Machine-learning estimates, not calculations

We ran estimated HSE06 on a nearest-neighbor pair of Sr replacing a Sc atom and substitutional Ga on the O sublattice in bixbyite Sc2O3 and found that its binding energy for all-neutral constituents is 3.14 eV.
We ran ML-predicted HSE06 on the first-neighbour pair formed by an interstitial Cr atom and S substituting for O in baddeleyite-type HfO2 and found that its binding energy (positive if they attract) (S_O(0) + Cr_i(+2) → S_O–Cr_i(+2)) is 0.59 eV.
We ran ML-estimated HSE06 on the nearest-neighbour pair of Sc occupying one In site and one Al atom in place of a host Ga atom in crystalline InGaZnO4, with Ga and Zn ordered in rows and found that its binding energy (positive if they attract) (Fermi level at the valence band's top) is 0.01 eV.
When Na occupying one Si site in the first coordination shell of interstitial Cu in α-quartz SiO2 is calculated with ML-predicted HSE06, the binding energy of the pair in charge state +1 is 3.31 eV.
We ran estimated HSE06 on S on C's site next to interstitial Fe in 4H-SiC (remark: shallow levels aren't counted) and found that its ε(+2/+1) referenced to the valence band edge is 2.25 eV.
When P on the Si site next to a Zn atom occupying a Si site in β-Si3N4 (P63/m) is calculated with ML-HSE06, the defect-pair binding energy for P_Si(+1) + Zn_Si(-2) → P_Si–Zn_Si(-1) is 1.48 eV.
We ran estimated HSE06 on the first-neighbour pair formed by Ti at a site normally held by Al and the Fe_i defect in alpha-Al2O3 (R-3c) (remark: shallow levels aren't counted) and found that its +3/+2 level, VBM-referenced is 2.58 eV.
We ran ML-HSE06 on Ag occupying one Si site adjacent to Ni at a site normally held by Ge in zinc-blende SiGe (an ordered alloy) and found that its charge-conserving binding energy for Ag_Si(-1) + Ni_Ge(-1) → Ag_Si–Ni_Ge(-2) is 0.86 eV.